Approximate values from a learned model for materials that may not exist (not first-principles results):

ML-r²SCAN run on tetragonal Au₃NbPd₁₂(201) surface [#123] finished: WF = 5.03 eV
ML-HSE run on tetragonal FPrSe [#129] (remark: 4f levels left out) finished: estimated energy band gap = 1.78 eV
ML-r²SCAN run on Ag2Tl2GeO6 [C2/m] (remark: without LO-TO splitting) finished: highest Γ-point phonon frequency = 609 1/cm
ML-r2SCAN+rVV10 run on 1L-WS₂ contacted by Nb₂CS₂ finished: ideal work of separation (unrelaxed) = 0.33 J m⁻²
ML-r²SCAN run on Rh solute in Al at 800 K finished: GB segregation free energy = -0.51 eV
ML-r2SCAN+rVV10 run on CuPd(110)/LaInO₃(001) (remark: this method failed a lab check) finished: work of separation = 1.60 J m⁻²
ML-r2SCAN+rVV10 run on a-(WO₃)₀.₄₁₉(Nb₂O₅)₀.₁₉₈(SiO₂)₀.₃₈₃ (remark: a learned potential made the glass) finished: density ρ = 3.96 g cm⁻³
ML-r²SCAN run on a-(GeO₂)₀.₇₄(SiO₂)₀.₂₆ (remark: a learned potential made the glass) finished: static k value = 5.05
ML-HSE run on tetragonal Be₃C₂Sn [#137] finished: estimated energy band gap = 0.19 eV
ML-r²SCAN run on amorphous Si42Ta37Al12Sc9 oxide (remark: a learned potential made the glass) finished: ΔE_form = -3.01 eV atom⁻¹
ML-r²SCAN run on Mn [P4132], dilute Sn solute finished: solution energy E_sol (elemental solute reference) = -0.06 eV
ML-RPBE run on monoclinic Co₅O₆(101̄) surface [#12] finished: H adsorption energy (RPBE) = -0.43 eV
ML-HSE run on monoclinic K₅O₆Os [#12] finished: high-frequency dielectric constant = 3.60
ML-r2SCAN+rVV10 run on monoclinic PdTe₄(312̄) surface [#12] finished: WF = 4.81 eV
ML-r²SCAN run on crystalline MoNbN₂/a-Al₂O₃ stack (remark: a learned potential made the glass; this method failed a lab check) finished: Φm,eff = 3.57 eV
ML-r2SCAN and r2SCAN+rVV10 run on tetragonal Br₄Cs₂Pt [#123] finished: high-frequency dielectric constant = 2.90
ML-r²SCAN run on La12AsP2N6 [Imm2] finished: resistivity ρ at 300 K = 132 μΩ·cm
ML-HSE run on trigonal Al₂SiZr [#162] finished: estimated energy band gap = 0.00 eV
ML-r2SCAN+rVV10 with HSE06 band edges run on cubic As₇In₈P [#216], H in an interstitial position (remark: further charges may be stable) finished: charge-state transition level (0/+) referenced to the VBM = 0.51 eV
ML-r²SCAN run on tetragonal N₃NiY₂ [#139] finished: resistivity ρ at 300 K = 40.0 μΩ·cm
ML-r2SCAN with HSE06's shift run on a-(B₂O₃)₀.₃₇₁(Ta₂O₅)₀.₃₅₃(CaO)₀.₂₇₆ (remark: a learned potential made the glass; this method failed a lab check) finished: estimated Eg (Tauc) = 5.01 eV
ML-HSE06 with spin–orbit coupling run on Al₀.₆₈₇₅Ga₀.₃₁₂₅P₀.₈₁₂₅Sb₀.₁₈₇₅/Hg₀.₁₈₇₅Cd₀.₆₈₇₅Mg₀.₁₂₅S₀.₈₇₅Se₀.₁₂₅ heterojunction (substrate: InP(001)) (remark: this method failed a lab check) finished: valence band offset of the first layer with respect to the second layer = 1.12 eV
ML-r²SCAN run on trigonal AsBiSc₈Se₂Te₄ [#156] finished: plasma frequency ωp = 2.47 eV
ML-r2SCAN+rVV10 with HSE06 band edges run on 1L-BiOBr contacted by TiS₂ (remark: this method failed a lab check) finished: Schottky barrier to the conduction band = 1.07 eV
ML-r2SCAN with HSE06 band edges run on Zr2TiO6 [P42/mnm], Pu on Zr's site, in the growth that favours it most (remark: further charges may be stable) finished: formation energy with the Fermi level at midgap = 0.39 eV
ML-GGA-PBEsol run on cubic AgK₆Sn(111) surface [#200] finished: WF = 2.06 eV
ML-r²SCAN run on orthorhombic Bi₂SnZr₃(010) surface [#63] finished: S adsorption energy (r2SCAN) = -3.01 eV
ML-r²SCAN run on tetragonal Bi₃DyPd₄(210) surface [#123] finished: CH₃ adsorption energy using the regularized-restored SCAN (r²SCAN) functional = 0.79 eV
ML-r²SCAN run on AgZn14Al [Amm2], (102) surface finished: E_surf = 0.75 J m⁻²
ML-r²SCAN run on triclinic Al₄Fe₈Tb [#1] finished: resistivity ρ at 300 K = 46.3 μΩ·cm
ML-r²SCAN run on AlCa/a-HfO₂ stack (remark: a learned potential made the glass; this method failed a lab check) finished: Φm,eff = 3.23 eV
ML-r²SCAN run on monoclinic BiCs₂F₆Li [#4] finished: shear modulus of elasticity = 11.3 GPa